Predictions of a model fitted to DFT for real and hypothetical materials (not calculations):

* TaReMo2W2C5 in P6_3/mmc: ML-r2SCAN vibrational Helmholtz energy A_vib at 200 K 61.6 meV per atom